Bi(0001) on TiO2-ended SrTiO3(001) (cubic perovskite structure) / ML-r²SCAN+rVV10 with HSE06 band edges / n-type barrier height 0.77 eV
V(110)–CaMoO4(112) interface / ML-r²SCAN+rVV10 with HSE06 band edges / n-type barrier height 0.60 eV
TiN(001)–YPO4(100) interface / ML-r²SCAN+rVV10 with HSE06 band edges / n-type barrier height 2.50 eV
Hf(0001) on MgCO3(10−14) (calcite structure) / ML-r²SCAN+rVV10 with HSE06 band edges / n-type barrier height 2.07 eV
CoAl(110)–ThO2(111) interface / ML-r²SCAN+rVV10 with HSE06 band edges / n-type barrier height 2.44 eV
AgMg(110) on BeO(11−20) (wurtzite structure) / ML-r²SCAN+rVV10 with HSE06 band edges / n-type barrier height 4.39 eV
Nb(110)–ZnAl2O4(001) interface / ML-r²SCAN+rVV10 with HSE06 band edges / n-type barrier height 1.87 eV
Mo(110) on ZrO2(111) (baddeleyite structure) / ML-r²SCAN+rVV10 with HSE06 band edges / n-type barrier height 1.21 eV
Sn(100)–Li2SiO3(100) interface / ML-r²SCAN+rVV10 with HSE06 band edges / n-type barrier height 3.72 eV
Al3Sc(111)–SnO(001) interface / ML-r²SCAN+rVV10 with HSE06 band edges / n-type barrier height -0.26 eV
W(110)–CaWO4(112) interface / ML-r²SCAN+rVV10 with HSE06 band edges / n-type barrier height 1.26 eV
Cu3Au(111)–WO3(010) interface / ML-r²SCAN+rVV10 with HSE06 band edges / n-type barrier height 0.04 eV
Sr(111) on SrSnO3(001) (orthorhombic perovskite structure) / ML-r²SCAN+rVV10 with HSE06 band edges / n-type barrier height -0.28 eV
Pd(111)–LiCl(001) interface / ML-r²SCAN+rVV10 with HSE06 band edges / n-type barrier height 4.34 eV
Ru(0001) on SrO-ended SrTiO3(001) (cubic perovskite structure) / ML-r²SCAN+rVV10 with HSE06 band edges / n-type barrier height 1.31 eV
Au(001)–BaWO4(101) interface / ML-r²SCAN+rVV10 with HSE06 band edges / n-type barrier height 3.65 eV